Q: What does ML-r2SCAN+rVV10 with HSE06 band edges give for the Os(0001)/orthorhombic perovskite-structured LaScO3(001) interface?
A: The Φ_Bn is 2.51 eV.